Neural-network predictions for known or invented materials (not simulated directly)

Calculations on Ti2Zr3MnC6 (space group C2/m) with ML-r²SCAN yield a cohesion energy of 7.09 eV atom⁻¹. With ML-r²SCAN, we obtain for titanium(IV) pyrophosphate (TiP$_2$O$_7$) (space group No. 14) an intensity of the strongest IR band of 2793 km/mol. Calculations on YMo$_3$(FeO$_3$)$_4$ (space group No. 155) with ML-HSE06 yield a refractive index anisotropy (Δn) of 0.101. With ML-r2SCAN+U+rVV10, we obtain for NaMo$_2$Te$_6$ (space group No. 12) a small-sphere absorption in water over the 700–1350 nm range of 3.56 μm²/μm³. With ML-r2SCAN+rVV10 and r2SCAN, we obtain for ordered Mg$_{0.75}$Cd$_{0.25}$Te (space group No. 121) a maximum longitudinal piezoelectric voltage coefficient of 58 mV m/N. Calculations on LaAgBi (space group No. 129) with ML-r²SCAN yield a magnetic moment of 0.019 μ_B/atom. Calculations on Sr$_2$Zn(BO$_3$)$_2$ (space group No. 166) with ML-r2SCAN shifted to the HSE06 gap yield a Δn(λ → ∞) of 0.081. With ML-r2SCAN+U, we obtain for CuTi$_4$(AsO$_4$)$_6$ (space group No. 148) a conduction-band density-of-states effective mass of 11.2 m₀. With ML-r2SCAN shifted to the HSE06 gap, we obtain for Ca$_4$Cu$_5$Ni$_6$Br$_4$O$_{10}$F$_6$ (space group No. 139) a V$_d$ of 11.1. With ML-r²SCAN, we obtain for HfTi$_5$In$_6$ (space group No. 71) an elastic stiffness C44 of 82.4 GPa. Calculations on Bi$_3$Mg$_2$V$_3$O$_{14}$ (space group No. 166) with ML-r2SCAN with spin–orbit coupling yield a linear spin-splitting coefficient of the conduction band of 0.0000 eV Å. Calculations on NiRh$_5$Cu$_4$ (space group No. 123) with ML-r²SCAN yield an electron spin polarisation at ε$_F$ of -24 %. With ML-r2SCAN shifted to the HSE06 gap, we obtain for Hf$_2$Pd$_2$InBi (space group No. 122) a refractive index at 589 nm of 5.08. With ML-r²SCAN, we obtain for Ca4NiN (space group C2/c) a minimum plasma frequency of 1.56 eV. Calculations on TiCu$_4$Ga (space group No. 65) with ML-r²SCAN yield a transverse elastic wave velocity v$_t$ of 2.56 km/s. With ML-r²SCAN, we obtain for CdZnSiTe$_2$Se$_2$ (space group No. 5) a maximum ω$_{LO}$(Γ) of 415 1/cm. Calculations on SrCa3Pd3PtBr6Cl18 (space group C2/c) with ML-r2SCAN+rVV10 yield a density ρ of 3.61 g cm⁻³. Calculations on Th4Ti2InN2 (space group R-3m) with ML-r²SCAN yield a width of the hyperbolic region of 0.000 eV. With ML-r2SCAN+rVV10 shifted to the HSE06 gap, we obtain for Mg(ClO4)2 (space group R-3) a refractive index n (λ → ∞) of 1.585. Calculations on ZrCa2Se4 (space group Pbam) (at 300 K) with ML-r2SCAN+rVV10 yield a percentage share of four-phonon interactions in the scattering of heat-conducting phonons of 15.1. With ML-r2SCAN+rVV10 and r2SCAN, we obtain for Ra$_9$Cr$_6$SnSe$_{20}$ (space group No. 15) a m* (hole polaron) of 2.63 m₀. Calculations on Co$_3$Sn$_2$Se$_2$ (space group No. 166) with ML-r²SCAN yield a fractional change in magnetic moment per fractional change in volume of 2.43. Calculations on Hf$_3$AuIr$_2$GaAl$_2$ (space group No. 38) with ML-r²SCAN yield a V/N of 17.4 Å3/atom. With ML-HSE06, we obtain for the C$_{17}$H$_{16}$O$_3$S(10-1) surface (space group No. 2) (from the bulk band edges) an EA of 2.15 eV.